Neural-network predictions (not calculations):

According to ML-r²SCAN with HSE06 band edges, a Ba-on-Ge antisite (Ba_Ge) in Ba11GeP6O29 (No. 15) (in the growth limit that most favours this defect) (remark: further charges may be stable) has a formation energy at the VBM for charge state -1 of 6.08 eV.